Learned estimates of DFT results for known or invented materials (not first-principles results):

[ML-r2SCAN+rVV10 with HSE06 band edges] IrTe2/ML Sb2Te3 contact (remark: this method failed a lab check): E_c − E_F at the interface = 0.23 eV